This document contains no calculations or measurements, only machine-learned estimates of what each named method would give. Some random noise has been added.

The ML-predicted r²SCAN number for the segregation energy (dopant energy at the best interface site minus that inside the semiconductor) of the Sb_Si substitutional defect sitting between the V3Ge film and the Si(001) surface (remark: an idealized interface) is -0.8 eV.
At the ML-predicted HSE06 level, the pairing energy (> 0 is attractive) for neutral pair from neutral constituents for a vanadium-on-scandium substitution complexed with an interstitial cobalt atom in cubic Sc<sub>2</sub>O<sub>3</sub> (Ia-3) is 2.1 eV.
When a film of In(101) on RuB2(210) (ruthenium diboride structure) with 2/3 ML of sulfur at the interface (remark: not checked against measurements) is treated with ML-predicted r²SCAN, the separation energy per unit area (after relaxation, impurity kept on the side that minimizes the energy) is about 0.1 J/m².
For a system consisting of V (bcc) on Ge(001) with the antimony-on-Ge substitution at the interface (remark: an idealized interface), the ML-predicted r²SCAN interface segregation energy (referenced to the dopant inside the semiconductor, negative if the best interface site attracts it) is about -1.54 eV.
ML-predicted r²SCAN puts the dopant segregation energy for an extra niobium atom between lattice sites at an interface site in the Os (hcp)/Si(111) stack (remark: an idealized interface) at -2.4 eV.
For the Al3Sc(111)/TiSi(001) (FeB structure) boundary decorated with carbon at a coverage of 1/2 ML (remark: this method has passed no lab check, and failed one on pairs that react), the ML-predicted r²SCAN+rVV10 film-substrate work of separation (including relaxation, with the impurity remaining on the surface where it is more stable) is about 2.17 J/m².
The short answer is that the ML-predicted r²SCAN dopant segregation energy (best interface site relative to the semiconductor interior, negative if the interface is preferred) for the Cr_i defect at an interface site in the Ir (fcc)/Ge(001) stack (remark: an idealized interface) is about -3.0 eV.
The entry for the Ti–Sb complex (Ti(i)–Sb(O)) in ceria (CeO2) (Fm-3m) records the ML-predicted HSE06 E_bind (energy released on pairing) for neutral defects as 2.2 eV.
